Machine-learning estimates, not calculations

surrogate r²SCAN+rVV10 predicts that a NdMg2 (111) (Fd-3m)/CaMoO4 (101) (I4_1/a) stack (remark: this method failed a lab check: work of separation) has a work of separation W_sep of 1.33 J m⁻². surrogate r²SCAN+rVV10 gives a Li (100) (Im-3m)/YIr2 (100) (Fd-3m) stack a work of separation W_sep of 2.64 J m⁻². surrogate r²SCAN+rVV10 predicts that Na (110) in contact with LiYF4 (101) (scheelite structure) (remark: this method failed a lab check: a work of adhesion's change between two substrates) has a work of separation W_sep of 0.43 J m⁻². surrogate r²SCAN+rVV10 predicts that a Ta2Se3 (10-1) (P2_1/m)/Au (100) (Fm-3m) stack has a work of separation W_sep of 0.91 J m⁻². surrogate r²SCAN+rVV10 gives a Fe (100) (Im-3m)/YGe (111) (Cmcm) stack a work of separation W_sep of 3.27 J m⁻². surrogate r²SCAN+rVV10 gives a Co (10-10) (P6_3/mmc)/MgAu (110) (Pm-3m) stack a work of separation W_sep of 2.71 J m⁻². surrogate r²SCAN+rVV10 gives Fd-3m NdPt2(100) on P63/mmc Nb2AlC(0001) a work of separation W_sep of 4.17 J m⁻². surrogate r²SCAN+rVV10 gives a Ni3P (101) (I-4)/RbTbSe2 (0001) (R-3m) stack (remark: this method failed a lab check: work of separation) a work of separation W_sep of 0.54 J m⁻². surrogate r²SCAN+rVV10 gives a CaPdF6 (10-11) (R-3)/RbAlF4 (001) (P4/mbm) stack a work of separation W_sep of 0.36 J m⁻². surrogate r²SCAN+rVV10 predicts that a ZrTe5 (010) (Cmcm)/Tl2PtCl6 (111) (Fm-3m) stack (remark: this method failed a lab check: work of separation) has a work of separation W_sep of 0.2 J m⁻². surrogate r²SCAN+rVV10 predicts that a MoO2 (001) (P4_2/mnm)/Nb3Si2 (100) (P4/mbm) stack has a work of separation W_sep of 3.51 J m⁻². surrogate r²SCAN+rVV10 predicts that a Nb3Au (110) (Pm-3n)/SrGa4 (101) (I4/mmm) stack has a work of separation W_sep of 3.31 J m⁻². surrogate r²SCAN+rVV10 predicts that a Tc (10-10) (P6_3/mmc)/SiC2N4 (110) (Pn-3m) stack (remark: this method failed a lab check: work of separation) has a work of separation W_sep of 0.81 J m⁻². surrogate r²SCAN+rVV10 gives a Pt2Si (100) (I4/mmm)/NiFe2O4 (100) (Imma) [spinel (110)] stack (remark: this method failed a lab check: work of separation) a work of separation W_sep of 1.69 J m⁻². surrogate r²SCAN+rVV10 predicts that a ScAlO3 (110) (Pnma)/Ca2Si (100) (Pnma) stack has a work of separation W_sep of 1.63 J m⁻². surrogate r²SCAN+rVV10 predicts that a Rh2P (111) (Fm-3m)/C (111) (Fd-3m) stack (remark: this method failed a lab check: work of separation) has a work of separation W_sep of 3.94 J m⁻². surrogate r²SCAN+rVV10 predicts that a NbRh3 (110) (Pm-3m)/W (111) (Im-3m) stack has a work of separation W_sep of 5.88 J m⁻². surrogate r²SCAN+rVV10 gives a NbC (100) (Fm-3m)/BiF3 (010) (Pnma) stack (remark: this method failed a lab check: work of separation) a work of separation W_sep of 0.79 J m⁻². surrogate r²SCAN+rVV10 predicts that a Hf (0001) (P6_3/mmc)/SnNb2O6 (100) (C2/c) stack (remark: this method failed a lab check: work of separation) has a work of separation W_sep of 2.04 J m⁻². surrogate r²SCAN+rVV10 predicts that a TaAs (103) (I4_1md)/Ti4O5 (101) (I4/m) stack has a work of separation W_sep of 2.79 J m⁻². surrogate r²SCAN+rVV10 predicts that Ccce AuSn4(001) on P63/mmc TaS2(0001) has a work of separation W_sep of 0.86 J m⁻². surrogate r²SCAN+rVV10 gives a HfC (100) (Fm-3m)/HfW2 (100) (Fd-3m) stack a work of separation W_sep of 3.77 J m⁻². surrogate r²SCAN+rVV10 predicts that a SrMg (110) (Pm-3m)/KNdS2 (0001) (R-3m) stack (remark: this method failed a lab check: work of separation) has a work of separation W_sep of 0.22 J m⁻². surrogate r²SCAN+rVV10 gives P4/mmm TiAl(101) on Pnma Sr2Si(010) (remark: this method failed a lab check: work of separation) a work of separation W_sep of 1.79 J m⁻². surrogate r²SCAN+rVV10 gives a SrMg2As2 (0001) (P-3m1)/SiS2 (010) (Ibam) stack a work of separation W_sep of 0.28 J m⁻². surrogate r²SCAN+rVV10 predicts that a ThIr5 (0001) (P6/mmm)/TiH2 (101) (I4/mmm) stack has a work of separation W_sep of 4.43 J m⁻². surrogate r²SCAN+rVV10 gives a Ru (10-11) (P6_3/mmc)/V (110) (Im-3m) stack a work of separation W_sep of 6.11 J m⁻². surrogate r²SCAN+rVV10 gives Cmc21 Rb2Se3(010) on P-31m BaSb2O6(10-12) a work of separation W_sep of 0.7 J m⁻². surrogate r²SCAN+rVV10 gives a RbBr (100) (Fm-3m)/ScAlCO (01-12) (R-3m) stack a work of separation W_sep of 0.32 J m⁻². surrogate r²SCAN+rVV10 gives P63/mmc AuSn(0001) on I4/mcm Cr5B3(112) a work of separation W_sep of 3.22 J m⁻². surrogate r²SCAN+rVV10 gives P6/mmm LaCu2(10-10) on P63/mmc Zn(10-10) a work of separation W_sep of 2.25 J m⁻². surrogate r²SCAN+rVV10 predicts that a SrTiO3 (100) (Pm-3m)/ZnGeAs2 (110) (I-42d) stack has a work of separation W_sep of 0.59 J m⁻².